Estimates from a network trained on simulations.

ML-r2SCAN+rVV10 predicts that the (111) facet of HgTa2S4 (space group P2/c) has a work function of 4.97 eV.
ML-r2SCAN+rVV10 predicts that Sn0.47In0.25Ge0.16Zn0.12O1.755 glass (remark: a learned potential made the glass) has a density of 6.27 g/cm³.
ML-r2SCAN+D3 gives Ga9S66Sb15Se10 glass (remark: a learned potential made the glass) a formation energy of -0.15 eV/atom.
ML-r2SCAN predicts that the (11-1) facet of Ba3Ga3N5 (space group C2) (from the bulk band edges) has an ionization potential of 2.33 eV.
ML-HSE06 gives a vacancy on the barium sublattice in barium thiosilicate (space group P2_1/c) (remark: further charges may be stable) a transition level above valence band (+1/0) of 0.44 eV.
ML-r2SCAN+rVV10 gives C9H7I2Nb (space group P-1) a mean electron effective mass of 6.2 electron masses.
ML-r2SCAN predicts that ZnS(110) contacted by Pt2Sn3 has an interface energy of 1.02 J/m².
ML-r2SCAN gives crystalline NbN on top of HfSiO4 (remark: a learned potential made the glass) a unrelaxed work of separation of 1.34 J/m².